Neural-network predictions for materials that may not exist:

ML-r2SCAN+U run on RbZnF3 [Pm-3m] finished: elastic constant C11 = 128 GPa
ML-DFT (r2SCAN) run on Bi8GaNi3 [P2/m] finished: elastic constant C11 = 95 GPa
ML-DFT (r2SCAN) run on Y9Ta6Ni6Sn4Pd2 [P3] finished: elastic constant C11 = 181 GPa
ML-DFT (r2SCAN) run on CuP2 [P21/c] finished: elastic constant C11 = 169 GPa
ML-DFT (r2SCAN) run on Mn3ZnN [Pm-3m] finished: elastic constant C11 = 254 GPa
ML-DFT (r2SCAN) run on Au2Co7 [P-31m] finished: elastic constant C11 = 301 GPa
ML-DFT (r2SCAN) run on Ta2Cr5W [Cmc21] finished: elastic constant C11 = 411 GPa
ML-r2SCAN+rVV10 run on C16F12CoO6 [P21/c] finished: elastic constant C11 = 24 GPa
ML-DFT (r2SCAN) run on Se4Pt [I4/m] finished: elastic constant C11 = 90 GPa
ML-DFT (r2SCAN) run on Hf3SnO8 [P-1] finished: elastic constant C11 = 333 GPa
ML-DFT (r2SCAN) run on CrMgSi5 [P4/mmm] finished: elastic constant C11 = 192 GPa
ML-DFT (r2SCAN) run on Rh7W [P-6m2] finished: elastic constant C11 = 495 GPa